Estimated by a model fitted to DFT

Formula & Theory & Remark & Work per unit area to separate the interface into two free surfaces [J m-2] \\
\hline
orthorhombic FeAl3Si2(001)/cubic RuSe2(100) interface & ML-r2SCAN+rVV10 & this method failed a lab check: work of separation & 2.23 \\
Fm-3m Ir(111) on Pmn21 Te2SO7(110) & ML-r2SCAN+rVV10 & this method failed a lab check: work of separation & 1.15 \\
F-43m GaSb(100) on P21/c NdSe2(100) & ML-r2SCAN+rVV10 & - & 0.78 \\
orthorhombic WP2(010)/orthorhombic PbCl2(100) interface & ML-r2SCAN+rVV10 & this method failed a lab check: work of separation & 0.38 \\
tetragonal MgF2(110)/cubic BaZrO3(110) interface & ML-r2SCAN+rVV10 & - & 0.94 \\
cubic Ac(110)/tetragonal CuAu(110) interface & ML-r2SCAN+rVV10 & - & 2.71 \\
cubic YH2(110)/orthorhombic MoGe2(101) interface & ML-r2SCAN+rVV10 & - & 2.22 \\
hexagonal Er(10-10)/hexagonal Mg(10-10) interface & ML-r2SCAN+rVV10 & - & 1.81 \\